# Machine-learning estimates for possibly hypothetical materials (not simulated directly)

crystal	space group	system	method	remark	result
TbCo2Ni3	Cmmm	-	ML-DFT-r2SCAN	-	ε$_2$^inter(0.75 eV) 58
Pd8Ag2Al	Cmmm	-	ML-DFT-r2SCAN	-	imaginary part of the dielectric function at 633 nm 18
lanthanum gold arsenide (La$_7$Au$_2$As$_2$)	No. 71	-	ML-DFT-r2SCAN	-	Poisson's coefficient ν 0.33
Ca3Au on c-BN(110)	-	-	ML-r2SCAN with HSE06 band edges	this method failed a lab check	Schottky barrier height for holes 3.8 eV
AlCd$_4$ intermetallic	No. 11	-	ML-DFT-r2SCAN	-	ε$_1$ at 633 nm -32
NaSr5GeSe5	Cm	-	ML-DFT-r2SCAN	-	Poisson's coefficient ν 0.24
BaScLiTe2S	Cmcm	-	ML-r2SCAN+rVV10	-	elastic tensor component C$_{33}$ 87 GPa
Co4Ni10SbPd4W2	P4mm	-	ML-DFT-r2SCAN	-	volume-specific absorption cross-section σ$_{abs}$/V of a small sphere in H₂O (700–1350 nm) 3.2 μm²/μm³
lithium strontium aluminum sulfide (LiSr$_2$AlS$_4$)	No. 11	at 300 K	ML-r2SCAN+rVV10	-	κ$_L$ 1.5 W/m-K
La$_2$Au$_4$GeTe	No. 164	-	ML-DFT-r2SCAN	-	elastic tensor component C$_{11}$ 118 GPa
CsNaAg$_6$Si$_2$O$_8$	No. 12	-	ML-DFT-r2SCAN	-	mean atomic volume 15 Å^3/atom
CsTl2AlCl6	P2/c	-	ML-r2SCAN + spin-orbit coupling	-	coefficient α of the linear-in-k spin splitting in the conduction band 0.000 eV Å
cesium copper nickel fluoride (Cs$_2$CuNiF$_6$)	No. 139	-	ML-r2SCAN+U shifted to the HSE06 gap	-	α$_{direct}$ at λ = 589 nm 0 per μm
FeBiCu$_2$O$_2$S$_2$	No. 99	-	ML-DFT-r2SCAN	-	B/G ratio 2.4
silver dysprosium sulfide (AgDyS$_2$)	No. 166	-	ML-DFT-r2SCAN	-	hole Fröhlich coupling constant 1.5
Sr2AlN2I	P-6	-	ML-DFT-r2SCAN	-	m*$_{pol}$ (electron) 0.5 m₀
La3Nb8Ga3Ag4	Pmc21	-	ML-DFT-r2SCAN	-	magnetization M 0.00 μ_B/atom
lanthanum copper sulfide (LaCu$_6$S$_8$)	No. 148	-	ML-DFT-r2SCAN	-	elastic tensor component C$_{11}$ 104 GPa
La3GeMn8O20	Pm	-	ML-r2SCAN+U shifted to the HSE06 gap	-	V$_d$ 17
orthorhombic NdCo3O6	No. 63	-	ML-DFT-HSE06	4f levels left out	estimated direct gap E$_g$^dir 3.9 eV
BiCuOTe	No. 129	-	ML-r2SCAN shifted to the HSE06 gap	-	photon energy hν at the 1 per micron onset of direct absorption 1.0 eV
lanthanum gadolinium antimonide (LaGdSb)	No. 139	-	ML-r2SCAN+rVV10	-	ε$_2$^inter(5 eV) 9
nickel zirconium sulfide (Ni$_2$Zr$_3$S$_6$)	No. 146	-	ML-r2SCAN+rVV10	-	energy separation between the two highest valence bands 0.01 eV
Zr$_6$Cu$_8$Ni$_2$Sn$_3$ intermetallic	No. 1	-	ML-DFT-r2SCAN	-	smallest eigenvalue of the unscreened plasma frequency tensor 1.6 eV
thallium cobalt vanadium bromide (TlCoVBr$_6$)	No. 163	-	ML-r2SCAN+U+rVV10	-	effective mass of conduction electrons within the a–b plane 8 m₀
SrRh$_{13}$ intermetallic	No. 226	-	ML-DFT-r2SCAN	-	lowest plasmon energy 8 eV
BaMg$_2$Pd$_6$Pt$_3$ intermetallic	No. 166	-	ML-DFT-r2SCAN	-	width of the photon-energy range with hyperbolic dispersion 0.00 eV
Cu$_6$Au$_5$Ag intermetallic	No. 71	-	ML-DFT-r2SCAN	-	unscreened plasma energy of the conduction electrons 8.2 eV
Mg$_2$IrAu intermetallic	No. 139	-	ML-DFT-r2SCAN	-	ε$_2$^inter(3 eV) 10
manganese tin oxide (MnSn$_{15}$O$_{32}$)	No. 69	at 300 K	ML-DFT-r2SCAN	-	4ph percentage of the scattering rate of heat-carrying modes 3.6
ZnGa2Te3Se	P1	-	ML-r2SCAN + spin-orbit coupling	-	valence-band spin-splitting coefficient α 0.299 eV Å
Ti$_2$Si$_3$S	No. 63	-	ML-DFT-r2SCAN	-	lowest plasmon energy 20 eV